The (100) surface of Rb2PtH4 in P42/mnm was studied in ML-RPBE, where its DFT-RPBE COOH adsorption energy equals 0.21 eV.